Compound; Symmetry; Functional; Remark; Result
PrRuB4; I4/mmm; ML-r²SCAN; 4f levels left out; estimated VBM–CBM gap 0.00 eV
(PH4)2RbF5; Pnma; ML-r2SCAN+U+rVV10; -; mh 8.0 mₑ
As4Ti7; R-3m, rhombohedral; ML-r²SCAN; -; intraband plasma frequency 1.95 eV
Cu3NiTe4; I-42m; ML-r2SCAN+rVV10; -; estimated VBM–CBM gap 0.00 eV